{"formula": "Cr(110) on Li2O(111) (antifluorite structure)", "xc": "ML-r2SCAN+rVV10", "remark": "this method failed a lab check", "interfacial work of separation [J/m²]": 0.58}
{"formula": "Pb (111) in contact with Sr-terminated SrZrO3 (101)", "xc": "ML-r2SCAN+rVV10", "remark": "this method failed a lab check", "interfacial work of separation [J/m²]": 0.56}
{"formula": "Zr (0001) in contact with tetragonal zirconia-structured ZrO2 (101)", "xc": "ML-r2SCAN+rVV10", "remark": "this method failed a lab check", "interfacial work of separation [J/m²]": 2.39}
{"formula": "Pb (111) in contact with KBr (110)", "xc": "ML-r2SCAN+rVV10", "remark": "this method failed a lab check", "interfacial work of separation [J/m²]": 0.26}